Learned estimates of DFT results.

## BrLaIr4Ge4 (No. 123)
ML-r2SCAN meta-GGA results
product of resistivity and mean free path: 24.2 ×10⁻¹⁶ Ω m²

## BaPd2Sn2 (No. 139)
ML-r2SCAN meta-GGA results
product of resistivity and mean free path: 14.2 ×10⁻¹⁶ Ω m²

## Pd4PtGa (No. 65)
ML-r2SCAN meta-GGA results
product of resistivity and mean free path: 10.1 ×10⁻¹⁶ Ω m²

## Hf9Ti11Si12 (No. 189)
ML-r2SCAN meta-GGA results
product of resistivity and mean free path: 28.5 ×10⁻¹⁶ Ω m²